# Approximate values from a learned model for materials that may not exist (not calculations)

Within ML-DFT-r2SCAN, TmRh3Cr (Pm-3m) is found to have an ε″ (interband, 3 eV) of 15.0.